ML-r2SCAN+rVV10 predicts that a (112)-oriented surface of RbMg4BiSb2 [P4/mmm] has an ionization energy of 4.11 eV.

ML-r2SCAN gives a (101)-oriented surface of CaLuAgSe3 [Pnma] an ionization energy of 5.31 eV.

ML-r2SCAN predicts that a (001)-oriented surface of Al2Ni3BiSe3O14 [Pnma] has an ionization energy of 5.69 eV.

ML-r2SCAN+rVV10 gives the (210) surface of CaMgAg2Sb2 [P21/m] an ionization energy of 4.18 eV.

ML-r2SCAN predicts that a (102)-oriented surface of Be2ZrSiN4 [I-42m] has an ionization energy of 4.97 eV.

ML-r2SCAN+rVV10 predicts that the (110) surface of Li7VN4 [P-43m] has an ionization energy of 3.47 eV.

ML-r2SCAN+rVV10 predicts that the (0001) surface of CaY2Se4 [R-3m] has an ionization energy of 6.94 eV.

ML-r2SCAN gives a (110)-oriented surface of Sr2ZnAs2 [Ibam] an ionization energy of 2.62 eV.

ML-r2SCAN predicts that a (100)-oriented surface of Li6Hf3Sn3O13 [P41212] has an ionization energy of 4.90 eV.

ML-r2SCAN gives a (100)-oriented surface of KGaHfO4 [I-4] an ionization energy of 6.21 eV.

ML-r2SCAN gives a (012)-oriented surface of La3NiGeS7 [P1] an ionization energy of 4.86 eV.

ML-r2SCAN+rVV10 gives a (001)-oriented surface of C9H22ClNO6 [P-1] an ionization energy of 5.84 eV.

ML-r2SCAN predicts that a (100)-oriented surface of NaSc2Mo2O12 [Pbcn] has an ionization energy of 7.01 eV.

ML-r2SCAN gives a (01-12)-oriented surface of Ca3V2O8 [R-3m] an ionization energy of 6.70 eV.

ML-r2SCAN+rVV10 gives the (100) surface of Sn4SSe3 [P213] an ionization energy of 4.96 eV.

ML-r2SCAN+rVV10 predicts that the (121) surface of CdTeO4 [P2/c] has an ionization energy of 7.53 eV.